{"compound": "BaSr8Ga8Ir4 intermetallic", "space_group": "I4/mmm, no. 139", "method": "ML-r2SCAN", "predicted energy gap [eV]": 0.0}
{"compound": "Hf2IrZn intermetallic", "space_group": "Pmmm, no. 47", "method": "ML-r2SCAN", "predicted energy gap [eV]": 0.0}
{"compound": "C14H6CaCuN2O8", "space_group": "P21/c, no. 14", "method": "ML-r2SCAN+rVV10", "predicted energy gap [eV]": 1.8}
{"compound": "La13Ni4Ge14Pd", "space_group": "C2/m, no. 12", "method": "ML-r2SCAN", "predicted energy gap [eV]": 0.0}